Estimates for ideal, clean interfaces

crystal; method; remark; interface separation energy [J/m^2]
L12 NbIr3 (111) on top of orthorhombic FeP2 (010); ML-predicted r2SCAN+rVV10; this method failed a lab check: work of separation; 4.25
Fm-3m GeTe(100) on P4/nmm BaHfN2(001); ML-predicted r2SCAN+rVV10; -; 0.71